Machine-learning estimates, not calculations

{"compound": "cubic Y2O3", "system": "S occupying one O site directly beside the Zn_Y substitutional defect", "method": "ML-HSE06", "binding energy (positive if they attract) (S_O(0) + Zn_Y(-1) → S_O–Zn_Y(-1)) [eV]": 1.27}
{"compound": "monoclinic HfO2", "system": "nearest-neighbour configuration of the Nb_Hf substitutional defect and an extra C atom between lattice sites", "method": "ML-predicted HSE06", "pair binding energy for a Fermi level at the conduction band's bottom [eV]": -0.09}
{"compound": "wurtzite BeO", "system": "substitutional rhenium on the beryllium sublattice next to sulfur replacing an oxygen atom", "method": "ML-HSE06", "binding energy of the -1 complex [eV]": 1.09}
{"compound": "4H-SiC", "space_group": "P63mc", "system": "one Be atom in place of a host C atom paired with O at a site normally held by C at nearest-neighbour distance", "method": "ML-estimated HSE06", "binding energy (attraction positive) for Be_C(-2) + O_C(+1) → Be_C–O_C(-1) [eV]": 1.52}
{"compound": "rutile TiO2", "space_group": "P42/mnm", "system": "nearest-neighbour pair of Si substituting for Ti and a single As atom replacing Ti", "method": "ML-estimated HSE06", "energy gain upon As_Ti(-1) + Si_Ti(0) → As_Ti–Si_Ti(-1) [eV]": 0.13}
{"compound": "Cu2O", "space_group": "Pn-3m", "system": "F_O-Zr_Cu pair", "method": "ML-estimated HSE06", "binding energy of the 0 complex [eV]": 1.03}
{"compound": "m-ZrO2", "system": "complex of one Mn atom in an interstitial position and one O atom in an interstitial position at nearest-neighbour separation", "method": "ML-HSE06", "binding energy for Mn_i(+1) + O_i(-2) → Mn_i–O_i(-1) [eV]": 0.86}
{"compound": "zinc-blende InP", "system": "Y replacing an In atom beside Ta replacing an In atom", "method": "estimated HSE06", "binding energy when E_F lies at mid-gap [eV]": 0.04}
{"compound": "wurtzite ZnO", "system": "Ag on the Zn site paired with a vacancy on the Zn site", "method": "estimated HSE06", "binding energy (positive if they attract) (Ag_Zn(0) + v_Zn(+1) → Ag_Zn–v_Zn(+1)) [eV]": 0.86}
{"compound": "HfZrO4", "space_group": "Pc", "system": "interstitial Be atom as a nearest neighbour of a single S atom replacing O, an ordered alloy", "method": "ML-estimated HSE06", "association energy for S_O(+2) + Be_i(+2) → S_O–Be_i(+4) [eV]": -0.34}
{"compound": "bixbyite In2O3", "system": "nearest-neighbour pair of the N-on-O substitution and substitutional Cl on the O site", "method": "ML-estimated HSE06", "binding energy (positive if they attract) (Cl_O(+1) + N_O(+3) → Cl_O–N_O(+4)) [eV]": -1.09}
{"compound": "Si-I", "system": "B-on-Si substitution in the first coordination shell of the Cl interstitial", "method": "estimated HSE06", "complex binding energy for total charge 0 [eV]": 0.77}